Neural-network predictions for possibly hypothetical materials (not simulated directly)

[ML-r2SCAN] CaNi₃CuB (P6/mmm, #191): reflectivity for light of wavelength 650 nm = 59.3 %
[ML-r2SCAN] V₄Ta (R-3m, #166): reflectivity for light of wavelength 650 nm = 55.2 %
[ML-r2SCAN] DyPdAs (P6₃mc, #186): reflectivity for light of wavelength 650 nm = 51.3 %
[ML-r2SCAN] Mg₆Au₂In (Immm, #71): reflectivity for light of wavelength 650 nm = 81.9 %
[ML-r2SCAN] Zr₂NiIr₃Si₄ (P-4m2, #115): reflectivity for light of wavelength 650 nm = 51.8 %
[ML-r2SCAN] Ca₂Ni₇P₄ (Pmn2₁, #31): reflectivity for light of wavelength 650 nm = 53.9 %
[ML-r2SCAN] RbV13 (Fm-3c): reflectivity for light of wavelength 650 nm = 59.7 %
[ML-r2SCAN] Ta2CoPd (R-3m): reflectivity for light of wavelength 650 nm = 61.1 %
[ML-r2SCAN] BaY2Zn2Ge2 (P-3m1): reflectivity for light of wavelength 650 nm = 49.5 %
[ML-r2SCAN] Mn₂Au₃ (C2/m, #12): reflectivity for light of wavelength 650 nm = 57.4 %
[ML-r2SCAN] TaCr₃Al₂C₂ (P3m1, #156): reflectivity for light of wavelength 650 nm = 49.3 %
[ML-r2SCAN] ScAl₅ (Cmmm, #65): reflectivity for light of wavelength 650 nm = 69.7 %